| Crystal | Symmetry | Case | Method | Remark | Result |
|---|---|---|---|---|---|
| SnGeO4 | Cmmm, No. 65 | Al on the Sn site (Al_Sn), at the chemical potential limit most favorable to the defect | ML-r2SCAN with HSE06 band edges | further charges may be stable | ΔHf (EF = E_VBM + Eg/2) 0.95 eV |
| YIr on a CdSe(10-10) substrate | - | - | ML-r²SCAN | - | areal energy density of the interface -0.79 J m⁻² |
| amorphous Bi58Ca32Ge10 oxide | - | - | ML-r2SCAN with HSE06's shift | a learned potential made the glass; this method failed a lab check | estimated band gap energy by the Tauc method 3.25 eV |
| Sc2IrAuC(0 0 1) surface | P4/mmm, No. 123 | - | ML-r²SCAN | - | workfunction 4.31 eV |
| NbCuRuGe | F-43m, No. 216 | - | ML-HSE06 | - | estimated energy gap 0.46 eV |
| Tl12As | Im-3 | - | ML-r²SCAN | - | modulus of rigidity (G) 5.9 GPa |
| CaCoRhGe2 | R-3m | - | ML-r²SCAN | - | ħω_p 3.44 eV |
| BaCa2H6 | Pnma | - | ML-r²SCAN | - | formation energy per atom -0.62 eV per atom |
| aluminum containing dissolved hafnium at 800 kelvin | - | - | ML-r²SCAN | - | free energy of solute segregation to grain boundaries -0.32 eV |
| GdZrPt(1 1 2) surface | Pnma, No. 62 | - | an ML model of the study of adsorption in HSE06+D4 (starting from r2SCAN's structures) | - | HSE06+D4 adsorption energy of hydrogen -1.18 eV |
| CrAu7(1 0 -1) surface | Pm, No. 6 | - | ML-r²SCAN | - | workfunction 4.94 eV |
| melt-quenched amorphous 91Al2O3–9La2O3 (mol%) | - | - | ML-r²SCAN | a learned potential made the glass | ε(0) 10.1 |